Properties predicted by machine learning

When ScCs2PoHI2 in Pc is calculated with ML-r²SCAN+rVV10, the CBM effective mass is 1.81 mₑ. We ran ML-DFT (r2SCAN) on AcPO3 in R3m and found that its CBM effective mass is 0.96 mₑ. We ran ML-r²SCAN+rVV10, without spin-orbit coupling, over all directions on Cd2MgS3 in Imm2 and found that its CBM effective mass is 0.220 mₑ. When UNp2Li6Ba6S15 in C2/m is calculated with ML-DFT (r2SCAN), the CBM effective mass is 10.4 mₑ.